# Neural-network predictions for real and hypothetical materials (not simulated directly)

According to ML-r2SCAN+rVV10, ScSi(111) (Cmcm) on top of Ag2GeS3(010) (Cmc2_1) (remark: this method failed a lab check) has a work of separation of 1.58 J/m².